These calculated values have been blurred a little, so none is exact

When a B–Cd defect pair (B(Ga)–Cd(Ga)) in gallium nitride (GaN) is calculated with approximate HSE, the pair binding energy for E_F at midgap (> 0 is attractive) is 0.21 eV.
We ran approximate HSE on a F–W defect pair (F(O)–W(Hf)) in ordered Hf0.5Zr0.5O2 in No. 7 (alloy in an ordered configuration) (remark: some electrons of F_O–W_Hf(-5) may be the host's own; F_O–W_Hf(-5) may not be converged; some electrons of W_Hf(-6) may be the host's own; W_Hf(-6) may not be converged; the host may rearrange around W_Hf(-6)) and found that its pair binding energy for E_F at the CBM (> 0 is attractive) is 1.17 eV.
We ran approximate HSE on C on Si's site next to Ga on Si's site in zinc-blende SiGe in F-43m (an ordered alloy) (remark: C_Si–Ga_Si(-1) can rearrange into a lower defect; C_Si(0) can rearrange into a lower defect) and found that its pair binding energy for E_F at the VBM (> 0 is attractive) is -0.05 eV.
We ran approximate HSE on Nb on the Zr site (Nb(Zr)) in baddeleyite (zirconia) and found that its acceptor level (0/-1) above E_v is 4.47 eV.
We ran approximate HSE on Pd hopping between interstitial positions in yttrium oxide (Y2O3) in No. 206 (bixbyite, +2 charge state, unpaired electrons: 2) (remark: If the spin changes on the way, to 0 unpaired electrons, the barrier in r2SCAN could be as low as 1.27 eV; If the spin changes on the way, to 0 unpaired electrons, the barrier in HSE06 could be as low as 1.28 eV) and found that its energy barrier for three-dimensional migration is 2.45 eV.
We ran approximate HSE on a N–H defect pair (N(O)–H(i)) in theta-alumina and found that its transition level (0/-2) above E_v is 6.22 eV.
When a C–H defect pair (C(O)–H(i)) in m-hafnium oxide is calculated with approximate HSE, the pair binding energy for C(O)^{-2} + H(i)^{+1} ⇌ (C(O)-H(i))^{-1} (> 0 is attractive) is 1.8 eV.
When a C–Ti defect pair (C(Si)–Ti(Si)) in beta-silicon nitride in No. 176 is calculated with approximate HSE (remark: some electrons of C_Si–Ti_Si(-4) may be the host's own; C_Si–Ti_Si(-4) may not be converged), the transition level (-3/-4) above E_v is 5.13 eV.